According to ML-r²SCAN, CsBiO2 (No. 15) has a G-modulus of 10.6 GPa.
According to ML-r²SCAN, AgCdGaTe3 (No. 8) has a G-modulus of 15.5 GPa.
According to ML-r2SCAN+U+rVV10, Ti3O3(OH)3·H2O (P21) has a G-modulus of 42.8 GPa.
At the ML-r2SCAN+D4 level, TlCrGeSeS3 (P-1) shows a G-modulus of 15.0 GPa.
At the ML-r²SCAN level, Y2Zr4Al3In3N4 (No. 21) shows a G-modulus of 74 GPa.
At the ML-r²SCAN level, LaCr4Al8 (No. 139) shows a G-modulus of 80 GPa.
According to ML-r²SCAN, Sr3Ga4Si4 (No. 71) has a G-modulus of 35.5 GPa.
At the ML-r²SCAN level, SrTa2Si4Se14 (P2/m) shows a G-modulus of 11.2 GPa.
At the ML-r²SCAN level, Mg3In2Sn4 (C2/m) shows a G-modulus of 8.9 GPa.
According to ML-r²SCAN, Mn2Nb12Al27Sn2 (Fmm2) has a G-modulus of 97 GPa.
At the ML-r²SCAN level, Rb2Mg3H8 (No. 12) shows a G-modulus of 15.2 GPa.
At the ML-r²SCAN level, Ta4MnFeSeO11 (No. 38) shows a G-modulus of 72 GPa.